# A fitted model's guesses for known or invented materials

Formula	Space group	System	Theory	Remark	Result
Sr2B6O11	P-1	(1-10) facet	ML-r2SCAN+rVV10	-	surface energy 0.7 J/m²
SrZr0.25Ti0.75O3/Ba0.5Sr0.5TiO3 heterostructure (substrate: CaTiO3(001))	-	-	an ML model of a dielectric-dependent hybrid with spin–orbit coupling	this method failed a lab check	hole barrier from the first layer into the second -0.4 eV
Sr3Ti3Te3PdO17	P4/mmm	-	ML-r2SCAN+rVV10	-	energy of formation -2.4 eV per atom
Y3VAl12C12	P-3m1	-	ML-r2SCAN	-	energy of formation -0.3 eV per atom
In4Ge4BiPb2	C2/m	-	ML-r2SCAN	-	shear modulus 14 GPa
Ca3Zn2Sn4Pd10	Imm2	-	ML-r2SCAN	-	bulk modulus 102 GPa
ZrSiSe–ML SnSe2 interface	-	-	ML-r2SCAN+rVV10	-	unrelaxed work of separation 0.2 J/m²
amorphous B4Se66S30	-	-	ML-r2SCAN	a learned potential made the glass	static dielectric constant 6.7
Co3MnTe4	P-43m	-	ML-r2SCAN	-	mean electron mass 2.0 electron masses
BaF2(110) (Fm-3m)/Bi2MgO6(110) (P4_2/mnm)	-	-	ML-r2SCAN+rVV10	this method failed a lab check	work of separation 0.7 J/m²
MgPSe2S	C2/m	calculated at 300 K	ML-r2SCAN+rVV10	-	isotopically pure lattice thermal conductivity 5 W/(m K)
FrNiPdF5	Imma	-	ML-HSE06	-	estimated band gap 2.8 eV
PdTe2–ML GaSe interface	-	-	ML-r2SCAN+rVV10 with HSE06 band edges	this method failed a lab check	electron barrier 1.3 eV
Ba4LiY2GaSe4S5	P3m1	-	ML-HSE06	-	electronic permittivity 5.2
WAs3O8	Pc	-	an ML model of an optimally tuned hybrid with spin-orbit coupling	-	estimated band gap 3.0 eV
β-Al1.25Ga0.75O3/β-Al0.75Ga1.25O3 heterostructure (substrate: β-Al0.75In0.5Ga0.75O3(010))	-	-	an ML model of a dielectric-dependent hybrid with spin–orbit coupling	this method failed a lab check	electron barrier from the first layer into the second -0.5 eV
Sn2OF2	C2/m	(010) facet, from the bulk band edges	ML-HSE06	-	ionization potential 5.7 eV
RbCuCoO2	Fmmm	-	ML-r2SCAN	-	estimated band gap 1.0 eV
Co12NiTe3Ir2	P-42_1m	-	ML-r2SCAN	-	energy of formation 0.1 eV per atom
Te(10-10) (P3_121)/CdSe(100) (F-43m)	-	-	ML-r2SCAN+rVV10	this method failed a lab check	work of separation 0.4 J/m²
Zn(10-10)–ML PtTe2 interface	-	-	ML-r2SCAN+rVV10	-	unrelaxed work of separation 0.5 J/m²
Ba2CaBi2	Pnma	-	ML-HSE06	-	estimated band gap 1.1 eV
Cs3Nb2Cl9	P6_3/mmc	-	ML-r2SCAN+rVV10	-	energy of formation -2.0 eV per atom
RbOH·H2O	Cmc2_1	Sr_Rb center	ML-r2SCAN with HSE06 band edges	further charges may be stable	transition level above valence band (+1/0) 6.1 eV